Estimates from a network trained on simulations for real and hypothetical materials (not calculations).

Formula  Space group  Theory  Shear modulus μ [GPa]
Zn2LaFeO5  P21/c  ML-r2SCAN+U  45.4
Be3O11Te4  P6/mmm, no. 191  ML-r2SCAN+rVV10  35.4
Mg4SSe3  P-4m2, no. 115  ML-r2SCAN+rVV10  18.0
AuPtTi4  P4/mmm, no. 123  ML-r2SCAN  65
CaMnO12Sn4Zn2  P21212, no. 18  ML-r2SCAN+U  68
CoHfLiSn  F-43m, no. 216  ML-r2SCAN  85
Ba2H6O6Zn  P21/c, no. 14  ML-r2SCAN+rVV10  23.7
Au2Ba4BiP  P2/m, no. 10  ML-r2SCAN+rVV10  15.3